Surrogate-model predictions

We ran estimated r2SCAN+rVV10 on fcc Pd(100) deposited on cubic Ir(111) and found that its interface separation energy is 4.26 J/m2. We ran estimated r2SCAN+rVV10 on cubic SrHg(110) deposited on cubic K2SiF6(111) (remark: this method failed a lab check: work of separation) and found that its interface separation energy is 0.29 J/m2. When C2/m Lu2Si2O7(110) on P4/nmm SmSF(001) is calculated with estimated r2SCAN+rVV10, the interface separation energy is 0.75 J/m2. When tetragonal Pd4S(001) deposited on cubic TmMg(100) is calculated with estimated r2SCAN+rVV10, the interface separation energy is 4.68 J/m2. We ran estimated r2SCAN+rVV10 on Cmcm YSi(010) on Pm-3m SmRh(111) and found that its interface separation energy is 2.79 J/m2. When trigonal Ni2In3(0001) deposited on orthorhombic Ag3PS4(010) is calculated with estimated r2SCAN+rVV10 (remark: this method failed a lab check: work of separation), the interface separation energy is 0.98 J/m2. When bcc W(110) deposited on orthorhombic Sc2S3(001) is calculated with estimated r2SCAN+rVV10 (remark: this method failed a lab check: work of separation), the interface separation energy is 1.87 J/m2. When cubic SrPd2(110) deposited on cubic Mg2Sn(110) is calculated with estimated r2SCAN+rVV10 (remark: this method failed a lab check: work of separation), the interface separation energy is 2.15 J/m2. We ran estimated r2SCAN+rVV10 on C2/c Ta6S(001) on Cmcm BaCu4S3(010) (remark: this method failed a lab check: work of separation) and found that its interface separation energy is 2.18 J/m2. We ran estimated r2SCAN+rVV10 on tetragonal W5Si3(101) deposited on AlB2-type YSi2(10-11) and found that its interface separation energy is 2.9 J/m2. When Fm-3m Au(100) on P-3m1 MgI2(0001) is calculated with estimated r2SCAN+rVV10 (remark: this method failed a lab check: work of separation), the interface separation energy is 0.36 J/m2. We ran estimated r2SCAN+rVV10 on P6/mmm ThNi2(0001) on Fm-3m Ca(111) and found that its interface separation energy is 3.14 J/m2. When cubic Ir(100) deposited on hexagonal Ti2InN(0001) is calculated with estimated r2SCAN+rVV10, the interface separation energy is 7.14 J/m2. When orthorhombic Y3Ge4(001) deposited on tetragonal CaMoO4(101) is calculated with estimated r2SCAN+rVV10 (remark: this method failed a lab check: work of separation), the interface separation energy is 1.11 J/m2. We ran estimated r2SCAN+rVV10 on Cu3Au(111) on a HfO2(110) (polar orthorhombic hafnia structure) substrate (remark: this method failed a lab check: a work of adhesion's change between two substrates) and found that its work of interfacial separation per unit area is 1.32 J/m2. When α-CdP2(110) deposited on hexagonal GaN(10-10) is calculated with estimated r2SCAN+rVV10, the interface separation energy is 1.09 J/m2.